{"compound": "a-In0.69Ge0.24Sn0.07O1.655", "method": "ML-r²SCAN+rVV10", "remark": "a learned potential made the glass", "Young's modulus of elasticity [GPa]": 102}
{"compound": "Cu2MgSiSe2S2", "space_group": "Fmm2, No. 42", "system": "Fe_Si", "method": "ML-r²SCAN with HSE06 band edges", "remark": "further charges may be stable", "charge-state transition level (+/0) referenced to the VBM [eV]": 0.28}
{"compound": "Sc8V3N4", "space_group": "Pmma, No. 51", "method": "ML-r²SCAN", "predicted band gap [eV]": 0.00}
{"compound": "zirconium monogermanide deposited on β-Ga2O3 (100)", "method": "ML-r²SCAN", "interface energy per unit area [J/m²]": -2.39}
{"compound": "ScLaBe3", "space_group": "Cmcm, No. 63", "method": "ML-r²SCAN", "enthalpy of formation [eV/atom]": 0.01}
{"compound": "Na6TiIn2Pd6", "space_group": "P-3m1, No. 164", "system": "(10-11) slab", "method": "ML-r²SCAN+rVV10", "workfunction [eV]": 2.75}
{"compound": "Pb16PtZr12Ti3O48", "space_group": "P1", "method": "ML-r²SCAN", "enthalpy of formation [eV/atom]": -2.57}
{"compound": "a-Ga27Ge43S30", "method": "ML-r²SCAN+rVV10", "remark": "a learned potential made the glass", "E_form [eV/atom]": -0.22}